ML-GGA-PBEsol predicts that NbTi$_{2}$CB$_{4}$ in No. 187 has an enthalpy of formation of -0.97 eV/atom. ML-r2SCAN+rVV10 predicts that the P-3m1 PtSe$_{2}$(0001)/P4/nmm SrTiN$_{2}$(001) interface (remark: this method failed a lab check) has an interface separation energy of 0.61 J/m2. ML-r2SCAN+rVV10 predicts that the Pb(110)/monolayer PtTe$_{2}$ contact has a rigid work of separation of 0.55 J/m2. ML-r²SCAN gives PtPdMg$_{4}$Si$_{2}$ in No. 187 an enthalpy of formation of -0.58 eV/atom. ML-r²SCAN predicts that SrP$_{2}$O$_{6}$(211) surface in No. 205 (from the bulk band edges) has an ionization potential of 8.72 eV. ML-r2SCAN, with HSE06's ε∞ gives spinel manganese gallium oxide a static dielectric constant κ of 10.6. ML-r2SCAN with hybrid band edges gives amorphous Tb0.9Al0.1O1.5 on GaN (remark: a learned potential made the glass; this method failed a lab check; 4f levels left out) a conduction-band edge of Tb$_{0.9}$Al$_{0.1}$O$_{1.5}$ above that of GaN of 1.40 eV. ML-r²SCAN gives SrCaSi$_{4}$ in No. 164 a shear modulus G of 41.7 GPa. ML-r2SCAN with HSE06 band edges gives a film of Pd$_{5}$B$_{2}$ on 6H-SiC(0001) (remark: this method failed a lab check) an electron barrier height of 1.26 eV. ML-r2SCAN with HSE06 band edges predicts that a substitutional thorium impurity at the zinc site in ZnSnF$_{6}$ (zinc hexafluorostannate) in No. 148 (Δμ at the growth limit of lowest defect ΔH$_{f}$) (remark: further charges may be stable) has an E$_{form}$ (E$_{F}$ at midgap) of -0.47 eV. ML-r²SCAN gives a neutral nitrogen monovacancy in Zr$_{5}$LiN$_{6}$ in No. 12 (N-rich chemical potentials) a formation enthalpy of 3.88 eV. ML-DD-r2SCANH with spin-orbit coupling predicts that Al4Cu2PbS10 in I-42m has a predicted band gap E$_{g}$ of 1.08 eV. ML-r2SCAN+rVV10 predicts that amorphous Ge49S35Te16 (remark: a learned potential made the glass) has an E$_{form}$ of -0.09 eV/atom. ML-r²SCAN predicts that Al$_{3}$Re on a ZrO$_{2}$ substrate (remark: a learned potential made the glass) has an unrelaxed work of adhesion of 2.19 J/m2. ML-r2SCAN+rVV10 with HSE06 band edges predicts that Fe(110) on top of M′-fergusonite-structured YTaO$_{4}$(−111) has an electron barrier height of 1.67 eV. ML-r2SCAN+rVV10 with HSE06 band edges predicts that P-3m1 Zr$_{5}$Te$_{6}$(11-20) on top of R3c BiAlO$_{3}$(11-20) (remark: this method failed a lab check) has an electron barrier height of 0.48 eV. ML-r²SCAN gives Ir$_{2}$RuTi$_{3}$ in No. 123 an enthalpy of formation of -0.86 eV/atom. ML-HSE predicts that a substitutional iridium impurity at the scandium site in ScCuBaTe$_{2}$Se in No. 63 (remark: further charges may be stable) has a trap level E$_{t}$ − E$_{v}$ (0/-1) of 0.58 eV. ML-r2SCAN with HSE06 band edges predicts that a boron interstitial defect in 9R-barium metasilicate (Δμ at the growth limit of lowest defect ΔH$_{f}$) (remark: further charges may be stable) has an E$_{form}$ (E$_{F}$ at midgap) of 2.04 eV. ML-r2SCAN+U+rVV10 predicts that MgGe$_{2}$B$_{2}$O$_{6}$ in No. 12 (absolute temperature 300 K) has an isotope-pure lattice thermal conductivity (LTC) of 6.1 W/m-K. an ML model of the study of adsorption in HSE06+D4 (starting from r2SCAN+rVV10's structures) predicts that Ga$_{2}$VTi$_{3}$N$_{2}$(11-20) surface in No. 156 has a ΔE_H* (HSE06+D4) of -0.92 eV. ML-r²SCAN gives a neutral oxygen monovacancy in ZrDyKO$_{4}$ in No. 62 (O-rich chemical potentials) a formation enthalpy of 6.77 eV. ML-r2SCAN+rVV10 with HSE06 band edges gives Pm-3m HfRu(110) on top of P4$_{2}$/mnm MgF$_{2}$(100) (remark: this method failed a lab check) an electron barrier height of 2.51 eV. ML-r²SCAN predicts that Rh in the Cu matrix (T = 850 K) has a free energy of grain boundary segregation of -0.13 eV. ML-r2SCAN+rVV10 predicts that BiNa$_{3}$Se$_{3}$(100) surface in No. 62 has a surface energy σ of 0.33 J/m2. ML-r2SCAN+rVV10 with HSE06 band edges predicts that Cr(110) on top of matlockite-structured BiOCl(001) has an electron barrier height of -0.05 eV. ML-r2SCAN, quasi-harmonic to first order predicts that Ca4GeSi in Pc has a mean linear thermal expansion coefficient at room temperature from r2SCAN of 14.5 ppm/°C. ML-r²SCAN predicts that a film of Y$_{5}$Si$_{3}$ on CdZnTe$_{2}$(001) has a γ$_{int}$ of -0.76 J/m2. ML-r2SCANh predicts that InAgSeSO₈ in P1̄ has a high-frequency dielectric constant ε$_{∞}$ of 2.89. ML-r2SCAN with HSE06 band edges predicts that a film of AuCu$_{3}$ on H-terminated diamond(110) (remark: this method failed a lab check) has an electron barrier height of 4.91 eV. ML-r²SCAN predicts that PdMg$_{3}$Tl$_{2}$O$_{8}$ in No. 4 has an average electron effective mass of 0.55 m₀. ML-r²SCAN gives the (111) surface of Ag2SmAlHf2S8 in P2221 a surface energy σ of 0.63 J/m2.